Figure 3. Structure of Rb₃Ga₂Cl₉, whose ML-estimated band gap energy is 6.99 eV.

At room temperature, LiBr₀.₃₉I₀.₆₁ has an ML-estimated bandgap of 6.10 eV.

Chapter 3 focuses on ScNiO₂, with an ML-estimated band gap of 1.95 eV.

The ML-estimated band-gap energy exhibited by K3SbSe11Ta2 is 1.56 electron volts.

At 300 K, Hg₂TmInTe₅ has an ML-estimated bandgap of 1.21 electron volts.

We note that Sr2Ca2P2O has an ML-estimated band-gap energy of 1.76 eV.

The ML-estimated bandgap of Ba2Ag0.29Rb0.71ScO4 [P4/mmm] is generally given as 3.15 eV.

Hint: Eu₀.₈₅Nd₀.₁₅VSe₂O₈ has an ML-estimated E_g of 0.85 electron-volts.